These calculated values have been blurred a little, so none is exact

Formula & Symmetry & Case & Functional & Remark & Result \\
\hline
monoclinic HfO$_{2}$ & - & Ti–vacancy complex (Ti$_{Hf}$–V$_{O}$) & approximate HSE06 hybrid DFT & - & binding energy (positive if they attract) (Ti_Hf(0) + v_O(+1) → Ti_Hf–v_O(+1)) 1.09 eV \\
alpha-quartz SiO$_{2}$ & - & Hf–S complex (Hf$_{Si}$–S$_{O}$) & approximate HSE06 hybrid DFT & - & binding energy (positive if they attract) (Fermi level at mid-gap) 0.09 eV \\
monoclinic ZrO$_{2}$ & P2$_{1}$/c, monoclinic & C–C complex (C$_{O}$–C$_{O}$) & approximate HSE06 hybrid DFT & a level of C_O–C_O may be missing & binding energy (positive if they attract) (C_O(-2) + C_O(-2) → C_O–C_O(-4)) -1.15 eV \\
diamond (C) & - & B–S complex (B$_{C}$–S$_{C}$) & approximate HSE06 hybrid DFT & - & binding energy (positive if they attract) (B_C(-1) + S_C(0) → B_C–S_C(-1)) 0.5 eV \\